Throughout this document, values are a machine-learned model's estimates of what the named functional would produce, not calculations or measurements. Some random noise has been added.

For an added vanadium atom on top of the layer directly beside Na on the Te sublattice in monolayer MoTe2, the pairing energy (isolated neutral defects minus neutral pair, positive if bound) expected from ML-estimated HSE06 is 1.3 eV.
For Pt at an interstitial site next to an extra Ta atom between lattice sites in CeO2 (remark: all defects neutral), we find the ML-estimated HSE06 defect-pair binding energy to be 0.22 eV.
[ML-estimated HSE06] The binding energy (energy released when two neutral defects form a neutral pair) for the first-neighbour pair formed by the Hf_Zr substitutional defect and Pt substituting for Si in ZrSiO4 is about 0.5 eV.
We consider the Si_N substitutional defect in the first coordination shell of substitutional P on the Ga site in wurtzite GaN, for which the ML-estimated HSE06 association energy (energy released on pairing, with all species neutral) is 3.4 eV.
For reference, the ML-estimated HSE06 pair binding energy (energy of the isolated neutral defects minus that of the neutral pair) for C on the Te sublattice as a nearest neighbour of a single Zr interstitial in zinc-blende CdTe is about 3.42 eV.
ML-estimated HSE06 | the O_i defect immediately neighbouring Pd substituting for Ga in GaSb (F-43m) | neutral-pair binding energy | about 0.4 eV
ML-estimated HSE06 | the Na_Ga substitutional defect and the Ta_In substitutional defect on neighbouring sites in InGaZnO4 (P2/m) | defect binding energy (pair and separate parts all uncharged, positive means bound) | about 4.1 eV
ML-estimated HSE06 pairing energy (isolated neutral defects minus neutral pair, positive if bound) for an interstitial N atom and an extra S atom between lattice sites in adjacent positions in the hafnon, HfSiO4 lattice: 2.8 eV.
For a defect pair in Y2O3 (Ia-3) with Co on the Y sublattice next to Na at an interstitial site (remark: all defects neutral), the binding energy expected from ML-estimated HSE06 is 1.60 eV.
